ML-r2SCAN+rVV10 gives cubic Rb2HgC4N4 a m_h of 9 mₑ.